Neural-network predictions for real and hypothetical materials (not simulated directly).

| Compound | Space group | System | Method | Remark | Result |
|---|---|---|---|---|---|
| In2Pd5Ni | P4/nmm | - | ML-DFT (r2SCAN) | - | shear modulus G 51 GPa |
| film of PtCoO2(01-12) on ZrSiO4(100) | - | - | ML-r2SCAN+rVV10 | this method failed a lab check | work per unit area to separate the interface into two free surfaces 1.19 J m⁻² |
| RuO2 on Ga2AsP(001) | - | - | ML-DFT (r2SCAN) | - | areal energy density of the interface -1.68 J m⁻² |
| (001)-oriented InCd2RbS4 surface | I-42m | from the bulk band edges | ML-hybrid DFT (HSE06) | - | ionization energy 4.32 eV |